Surrogate-model predictions

Task: estimate the surrogate HSE06 hybrid DFT result for a Sr–H defect pair (Sr$_{\mathrm{W}}$–H$_{\mathrm{i}}$) in 2H-tungsten diselenide (remark: shallow levels aren't counted).
Answer: (-/2-) level relative to the valence band maximum 0.87 eV

Q: What does estimated HSE06 hybrid DFT give for a Co–Ge defect pair (CoSi–GeC) in 4H-silicon carbide (remark: shallow levels aren't counted)?
A: The (-/2-) level relative to the valence band maximum is 2.34 eV.